Compound & Symmetry & System & Functional & Remark & Result \\
\hline
hexagonal Hf(0001)/cubic MgSe(100) contact & - & - & ML-r2SCAN+rVV10 with HSE06 band edges & this method failed a lab check & Schottky barrier Φ_n -0.21 eV \\
AgCu7In8S16 & I-4 & Cu_i center & ML-r2SCAN with HSE06 band edges & further charges may be stable & (+/0) donor level above the valence band 1.17 eV \\
Ga2AlVO6 & P2_1/c & - & ML-HSE06 & - & optical dielectric constant 3.90 \\
melt-quenched amorphous As0.67S0.14Ge0.13Sb0.06 & - & - & ML-r2SCAN+D3 & a learned potential made the glass & ΔE_f 0.03 eV per atom \\
Rb4Si2Te7 & C2 & - & ML-r2SCAN+rVV10 & - & modulus of rigidity (G) 6.2 GPa \\
LaAg2Ti2NbO9 & Fmmm & - & ML-r2SCAN & - & ΔE_f -2.70 eV per atom \\
Zn(0001) contact to monolayer GeS & - & - & ML-r2SCAN+rVV10 & - & unrelaxed work of adhesion 0.54 J/m^2 \\
Cd4Hg2As9P3 & P212121 & neutral P vacancy, P-rich & ML-r2SCAN & - & formation energy E_f 1.98 eV \\
Sr6MgZnTc2O12 & P-1 & at 300 K & ML-r2SCAN & - & lattice thermal conductivity without isotope scattering 3.23 W m-1 K-1 \\
Y4As4O15 & Iba2 & (1 1 0) face & ML-r2SCAN & - & ionization potential 6.69 eV \\
PbTiO3/LaAl0.75Sc0.25O3 on LaAl0.75In0.25O3(001) & - & - & an ML model of a dielectric-dependent hybrid with spin–orbit coupling & this method failed a lab check & valence-band offset (PbTiO3 minus LaAl0.75Sc0.25O3) 1.25 eV \\
InNbF6 & Fm-3m & (1 1 0) face, from the bulk band edges & ML-HSE06 & - & ionization potential 7.78 eV \\
perovskite YScO3 & - & vacancy-mediated Y self-diffusion, ion charge: 3, path: the easiest & ML-r2SCAN on a learned potential's paths & - & migration energy barrier 3.36 eV \\
YVCo2Sb2 & Cm & vacancy-mediated vanadium self-diffusion, ion charge: 3, path: the easiest & ML-HSE06 on a learned potential's paths & - & migration energy barrier 2.09 eV \\
MnSi & P213 & Mn and Si on each other's sites, charge: 0 & ML-r2SCAN & - & antisite pair formation energy (nearby sites) 2.73 eV \\
P6/mmm LaCu2(0001) on C2/m Gd3BiO3(100) & - & - & ML-r2SCAN+rVV10 & this method failed a lab check & interface separation energy 1.61 J/m^2 \\